Properties predicted by machine learning for real and hypothetical materials (not simulated directly)

* AlPdBaP2 in I-4m2, no. 119: ML-r2SCAN imaginary part of the interband dielectric function at 1.25 eV 6.8
* Sb7YTa8O32 in C2, no. 5: ML-r2SCAN ρ_calc 7.59 g/cm^3
* MgTi2CuF12 in Pcca: ML-HSE06 estimated min. direct gap 4.72 eV
* Ca2NiGe2 in C2/m: ML-r2SCAN 400–700 nm absorption cross section per volume of a sphere in water in the small-particle limit 17.4 μm²/μm³
* IrNi3Sc2 in P63/mmc, no. 194: ML-r2SCAN spin polarisation of the current 1 %
* As3O3Se in R-3, no. 148: ML-r2SCAN reflectivity at 633 nm 18.9 %
* GaMn2W in P4/mmm, no. 123: ML-r2SCAN mean interband ε″ (800–2500 nm) 24.3
* Pt14Al3Ti9Zr10 in R3, no. 146: ML-r2SCAN bare conduction-electron plasma energy E_p 1.61 eV